Approximate values from a learned model (not first-principles results).

compound; space group; functional; remark; result
orthorhombic Ba5Pd4Cu4; Cmcm; ML-r²SCAN+rVV10; -; incompressibility 40 GPa
Fe(110) on SnO2(110) (rutile structure); -; ML-r²SCAN+rVV10; this method failed a lab check; W_sep 2.3 J/m2